Predictions of a model fitted to DFT for real and hypothetical materials (not calculations)

With ML-r2SCAN, we obtain for B14Fe15Ni71 metallic glass (remark: a learned potential made the glass; the modulus is about 15% above a fully relaxed glass's) an elastic modulus (E) of 131 GPa.
Calculations on Rb2HCl [R-3m, rhombohedral] with ML-r2SCAN+rVV10 yield an effective hole mass of 10 m_e.
Calculations on amorphous Hf56Al29Y15 oxynitride with 47% N with ML-r2SCAN with HSE06's shift (remark: a learned potential made the glass; this method failed a lab check) yield a predicted E_Tauc of 3.5 eV.
With ML-r2SCAN, we obtain for the (0 0 1) surface of HfZrS3 [Fddd, orthorhombic] a γ_surf of 0.6 J/m^2.